crystal, space group, case, method, remark, result
Ga2GeO5, P6/m, -, ML-r2SCAN meta-GGA, -, heat of formation -1.9 eV/atom
aluminium selenide, C2/c, "(11-1) face, from the bulk band edges", ML-r2SCAN+rVV10, -, E_vac − E_VBM 6.1 eV
Ho15Te2Au5Se3S5, P2/m, -, ML-r2SCAN+rVV10, -, shear modulus of elasticity 39 GPa
Cs4SnGe8, R3m, W on Ge's site, ML-r2SCAN with HSE06 band edges, further charges may be stable, trap level Et − Ev (-/0) 1.3 eV
Pb4Ti, P4/mcc, (221) face, ML-r2SCAN meta-GGA, -, E_surf 0.4 J/m^2
(La0.82Al0.18)2O3 glass, -, -, ML-r2SCAN with HSE06's shift, a learned potential made the glass; this method failed a lab check, estimated band gap energy by the Tauc method 5.1 eV
Sc2BaSe4, Pnma, point defect Ba(Sc), ML-r2SCAN+rVV10 with HSE06 band edges, further charges may be stable, trap level Et − Ev (-/0) 0.1 eV
"germanium-tellurium-selenium glass (67 at.% Ge, 10 at.% Te and 23 at.% Se)", -, -, ML-r2SCAN+rVV10, a learned potential made the glass, Young's modulus E 47 GPa